Machine-learning estimates, not calculations

- monoclinic HfO2 (space group P21/c), Ba on Hf's site next to interstitial N: ML-estimated HSE E_bind (Ba_Hf^{2-} + N_i^{2+} -> (Ba_Hf-N_i)^{0}, positive means attraction) 1.86 eV